These calculated values have been blurred a little, so none is exact.

Q: What is the approximate r²SCAN interface segregation energy E_seg with respect to bulk Ge for Al_Ge or Al_Si at the Ge/Si(111) interface (1.95×10¹⁴/cm²)? A: 0.13 eV.
Next is crystalline WC on amorphous Al2O3 (remark: a learned potential made the glass), where approximate r²SCAN puts the ideal work of separation with unrelaxed surfaces at about 1.4 J/m2.
In the approximate r2SCAN with HSE06 band edges description of a film of TiZn₂ on Si (001) (remark: this method failed its lab check), the φ_Bn is 0.59 eV.
Within the approximate r2SCAN+rVV10 with HSE06 band edges approximation, the CBO (LaOCl relative to CaFI) for a bilayer with LaOCl on top of CaFI takes the value -0.4 eV.
The entry for Sb substituting for Si in plane 4 (site 3, 4 Si neighbors) at the a-Ti₀.₅₀Si₀.₅₀/Si interface, sample 7 records the approximate HSE06 + SOC impurity segregation energy from the bulk as about -0.68 eV.
In the approximate r²SCAN description of an interfacial Sn impurity occupying the Al, Ga or In site in the In₀.₅Al₀.₅P-on-In₀.₅Ga₀.₅P(001) heterostructure (1.55×10¹⁴/cm²), the impurity segregation energy (interface minus bulk In₀.₅Al₀.₅P) is about 0.03 eV.
The short answer is that the approximate HSE06 metastable (-1/0) level relative to the valence band maximum for the P_{Ge}-Oᵢ complex in zinc-blende SiGe (long-range-ordered alloy) is 1.44 eV.
In this work, the highest TS energy among impurity hops for diffusion of Ti-site Re via Ti vacancies in rock-salt titanium monocarbide (remark: The search reached its limit of time before it had tried every likely hop, so a lower path is likelier than usual; The C atoms round a vacancy of Ti can bond to each other in many ways, of which a search meets only some) at the approximate r²SCAN level is 4.29 eV.
System: C on O's site next to Zr on Al's site in α-Al2O3 (R-3c); functional: approximate HSE06; pair binding energy (isolated defects minus complex) for neutral pair from neutral constituents: 4.10 eV.
Going by approximate HSE06, the pair binding energy (isolated defects minus complex) for neutral pair from neutral constituents for the F_{O}-V_{O} complex in anatase titania should be about -0.2 eV.
In the case of diffusion of interstitial Ti in ordered crystalline IGZO (+4 charge state) (remark: In r2SCAN a form with the displaced host atom further from the guest, or the host further rearranged, lies up to 0.9 eV below the lowest compact form), the energy barrier for migration along [0 1 0] from approximate r²SCAN is 1.8 eV.
The migration energy (E_m) for three-dimensional transport that approximate HSE06 assigns to Ar migration by the interstitial mechanism in CdTe (F-43m, zinc-blende, charge 0) is about 0.79 eV.
Our approximate r2SCAN+rVV10 with HSE06 band edges estimate of the VBO (Ca₂SnO₄ relative to SrN₆) for the Ca₂SnO₄ (111) (Pbam)/SrN₆ (113) (Fddd) heterojunction is 0.0 eV.
